Machine-learning estimates, not calculations

Formula  Theory  Remark  Result
F4̄3m LiAlGe(110) with a P4₂/mnm ZnSb₂O₆(101) overlayer  ML-predicted r2SCAN+rVV10  -  work of separation per unit area 2.2 J/m2
P63/mcm Ti5Si3(10-10) on Pm-3m NdZn(110)  ML-predicted r2SCAN+rVV10  -  work of separation per unit area 3 J/m2
R-3m MgB9N(01-15) on Fd-3m C(100)  ML-predicted r2SCAN+rVV10  -  work of separation per unit area 4.7 J/m2
I4/mmm In(001) with a Pm3̄n Cr₃Si(110) overlayer  ML-predicted r2SCAN+rVV10  -  work of separation per unit area 3.1 J/m2
Fm3̄m TaN(100) with a Fm3̄m NbC(100) overlayer  ML-predicted r2SCAN+rVV10  -  work of separation per unit area 3.5 J/m2
Fd3̄m TiW(110) [bcc (110)] with a Fd3̄m LaPt₂(110) overlayer  ML-predicted r2SCAN+rVV10  -  work of separation per unit area 3.8 J/m2
Fe(110) bonded to LaScO₃(001)  ML-predicted r2SCAN+rVV10  this method failed a lab check: a work of adhesion's change between two substrates  interface separation energy 1.7 J/m2
P-62m CaP(10-10) on R-3c InF3(01-12)  ML-predicted r2SCAN+rVV10  -  work of separation per unit area 2.1 J/m2
Sr(001) bonded to B-terminated VB₂(0001)  ML-predicted r2SCAN+rVV10  this method has passed no lab check, and failed one on pairs that react  interface separation energy 2.6 J/m2
Pmc2₁ AlGaN₂(100) [wurtzite (11-20)] with a Cmcm HfGe₂(010) overlayer  ML-predicted r2SCAN+rVV10  this method failed a lab check: work of separation  work of separation per unit area 2.9 J/m2
Fm3̄m Al(100) with a Cmcm YSi(111) overlayer  ML-predicted r2SCAN+rVV10  -  work of separation per unit area 1.9 J/m2
Fm-3m Co2MnGa(111) on P63/mmc InGaO3(0001)  ML-predicted r2SCAN+rVV10  this method failed a lab check: work of separation  work of separation per unit area 2.5 J/m2
P63/mmc Nb2GaC(0001) on F-43m BP(111)A  ML-predicted r2SCAN+rVV10  this method failed a lab check: work of separation  work of separation per unit area 4.5 J/m2
Cmcm Zr3AlN(001) on Fm-3m TiN(100)  ML-predicted r2SCAN+rVV10  -  work of separation per unit area 1.9 J/m2
P42/mnm MoO2(101) on Pnma BaBr2(001)  ML-predicted r2SCAN+rVV10  this method failed a lab check: work of separation  work of separation per unit area 0.8 J/m2
C2/m Pt3Si(11-1) on Fm-3m Mg2Sn(111)  ML-predicted r2SCAN+rVV10  this method failed a lab check: work of separation  work of separation per unit area 2.1 J/m2